These calculated values have been blurred a little, so none is exact.

Note that the approximate r2SCAN+rVV10 with HSE06 band edges conduction offset (film less substrate) for a rhombohedral Bi₄Te₃ (10-11)/tetragonal PrOCl (001) junction (remark: 4f levels left out) is about -2.2 eV.
The hole barrier from the first layer into the second for the junction between Si₀.₀₆₂₅Ge₀.₉₃₇₅ and Hg₀.₅Zn₀.₅S₀.₉₃₇₅Se₀.₀₆₂₅, pseudomorphic on GaAs(110), according to approximate HSE06 + spin-orbit coupling, is 1.08 eV.
For interfacial Mg occupying Al or In lattice sites in the In₀.₅Al₀.₅As/InP(001) heterostructure (at a coverage of 0.72 × 10¹⁴ atoms cm⁻²), the segregation energy (from the interior of InP) at the approximate r2SCAN level of theory is about -0.02 eV.
Here the valence offset (film less substrate) for a B1 LuN (100)/t-HfO₂ (001) junction is given by approximate r2SCAN+rVV10 with HSE06 band edges as 3.18 eV.
When Ca on La's site next to Mg on Al's site in rhombohedral LaAlO3 (R-3c) is treated with approximate HSE06, the metastable transition level below conduction band (-1/-2) is about 5.0 eV.
With exchange and correlation described by approximate HSE06, the conduction band offset (In0.5Al0.5P less In0.5Ga0.5P) for the interface of In0.5Al0.5P on In0.5Ga0.5P(001) is 0.23 eV.
